These calculated values have been blurred a little, so none is exact

We ran approximate DFT-HSE06 on a nearest-neighbor Ga_{Zr}–Ge_{Zr} pair in m-ZrO2 and found that its complex binding energy (energy released on pairing) for Ga_{Zr}^-1 + Ge_{Zr}^0 ⇌ (Ga_{Zr}-Ge_{Zr})^-1 is -0.22 eV. We ran approximate DFT-HSE06 on a nearest-neighbor Hf_{Al}–O_{N} pair in wurtzite AlN (P63mc, No. 186) and found that its complex binding energy (energy released on pairing) for Hf_{Al}^0 + O_{N}^0 ⇌ (Hf_{Al}-O_{N})^0 is 1.2 eV. We ran approximate DFT-HSE06 on a nearest-neighbor C_{O}–Ca_{Hf} pair in monoclinic HfO2 (remark: the host may rearrange around C_O–Ca_Hf(+4); the host may rearrange around C_O(+6); C_O(+6) may not be converged) and found that its complex binding energy (energy released on pairing) for C_{O}^+6 + Ca_{Hf}^-2 ⇌ (C_{O}-Ca_{Hf})^+4 is 3.46 eV. We ran approximate DFT-HSE06 on O on N's site next to O on N's site in Si2N2O (Cmc21) and found that its complex binding energy (energy released on pairing) for O_{N}^-1 + O_{N}^-1 ⇌ (O_{N}-O_{N})^-2 is 0.76 eV. When a nearest-neighbor P_{C}–V_{Si} pair in 4H-SiC (P63mc, No. 186) is calculated with approximate DFT-HSE06 (remark: P_C–v_Si(0) can rearrange into a lower defect; P_C–v_Si can rearrange into a lower defect; v_Si can rearrange into a lower defect), the complex binding energy (energy released on pairing) for neutral defects is 4.57 eV. When N on O's site next to N on O's site in β-Ga2O3 (C2/m) is calculated with approximate DFT-HSE06, the transition level (+2/0) above Ev is 1.83 eV. We ran approximate DFT-HSE06 on Au on Si's site next to interstitial F in diamond cubic Si (Fd-3m) and found that its double donor level (+2/+1) above Ev is -0.08 eV. We ran approximate DFT-HSE06 on a nearest-neighbor C_{N}–Ca_{Ga} pair in wurtzite GaN (P63mc, No. 186) and found that its complex binding energy (energy released on pairing) for neutral defects is 0.18 eV. We ran approximate DFT-HSE06 on a nearest-neighbor Al_{B}–B_{N} pair in h-BN and found that its acceptor level (0/-1) above Ev is 3.53 eV. We ran approximate DFT-HSE06 on a nearest-neighbor Ga_{Al}–Cu_{i} pair in corundum (Al2O3) and found that its complex binding energy (energy released on pairing) for Ga_{Al}^0 + Cu_{i}^+2 ⇌ (Ga_{Al}-Cu_{i})^+2 is 0.16 eV. We ran approximate DFT-HSE06 on a nearest-neighbor Cd_{Ga}–V_{P} pair in zinc blende GaP (F-43m, No. 216) (remark: v_P can rearrange into a lower defect) and found that its complex binding energy (energy released on pairing) for Fermi energy at mid-gap is 1.04 eV. We ran approximate DFT-r2SCAN on N_{i} diffusion in tetragonal ZrSiO4 (I41/amd, No. 141) (zircon-type, charge state -3) and found that its 3D migration energy barrier Em is 1.57 eV. We ran approximate DFT-HSE06 on a nearest-neighbor W_{Hf}–O_{i} pair in monoclinic ordered Hf0.5Zr0.5O2 (Pc, No. 7) (ordered alloy) and found that its complex binding energy (energy released on pairing) for W_{Hf}^+2 + O_{i}^0 ⇌ (W_{Hf}-O_{i})^+2 is 0.05 eV.